crystal	space group	theory	remark	result
Rb₄Sr₂ZrVO₇N	P1, #1	ML-DD-RSH-CAM with spin-orbit coupling	-	predicted band gap 5.85 eV
rhombohedral NaTmS₂(101̄4)/PbFCl-type LaSF(001) stack	-	ML-r²SCAN+rVV10 with HSE06 band edges	4f levels left out	valence offset (film less substrate) 0.44 eV
Al₅Sb₃Se₃	Pmm2, #25	ML-r²SCAN	-	mean lattice thermal conductivity with one isotope of each element at 300 K by the Boltzmann equation in r2SCAN 10.0 W/(m K)
β-Al1.25In0.5Ga0.25O3/β-Ga2O3 on β-In0.25Ga1.75O3(001)	-	an ML model of a dielectric-dependent hybrid+SOC	this method failed a lab check	hole barrier from the first layer into the second -0.20 eV